Machine-learning estimates, not calculations

| Formula | Space group | System | Functional | Remark | Result |
|---|---|---|---|---|---|
| θ-Al2O3 | - | Mn_Al-Re_Al complex | ML-predicted HSE06 | - | fixed-charge binding energy (q = -1) 0.37 eV |
| diamond | - | complex of a Pt_C substitution and Se replacing a C atom | ML-predicted HSE06 | shallow levels aren't counted | +1/0 level below the conduction band minimum 3.43 eV |
| zircon (ZrSiO4) | - | magnesium in place of one zirconium atom next to an extra, interstitial nickel atom | ML-predicted HSE06 | shallow levels aren't counted | transition level above valence band (-1/-2) 4.63 eV |
| Cu2O | Pn-3m | interstitial Br, q = +3, cuprite | estimated HSE06 | - | migration barrier 0.8 eV |
| zinc-blende ZnS | F-43m | interstitial C next to interstitial vanadium (V, which isn't a vacancy) | ML-estimated DFT-HSE06 | shallow levels aren't counted | transition level above valence band (+2/+1) 0.95 eV |
| Ru | P63/mmc | Ba_Ru bound to a nearest-neighbour Ru vacancy, hcp | surrogate r2SCAN | - | diffusion barrier 2.77 eV |
| α-quartz SiO2 | - | complex of N in place of one O atom and Y substituting for Si | ML-HSE06 | shallow levels aren't counted | transition level above valence band (+1/0) 1.99 eV |
| LaAlO3 | R-3c | gallium migration by the interstitial mechanism, rhombohedral, charge +3 | estimated HSE06 | - | activation energy for migration 0.88 eV |
| anatase TiO2 | I41/amd | complex of a N interstitial and a Ni_i interstitial | ML-estimated HSE06 | - | binding energy of the +5 complex -0.32 eV |
| 4H-SiC | - | nearest-neighbor pair of F replacing a C atom and F in place of one C atom | ML-estimated HSE06 | - | binding energy in the neutral charge state 2.36 eV |
| wurtzite GaN | - | complex of Si occupying one Ga site and one Cu atom in an interstitial position at nearest-neighbour separation | surrogate HSE06 | shallow levels aren't counted | +3/+2 charge-state transition energy above the VBM 0.02 eV |
| germanium | - | Sb_Ge-Ge_i complex | surrogate HSE06 | shallow levels aren't counted | +3/+1 thermodynamic level (from VBM) 0.14 eV |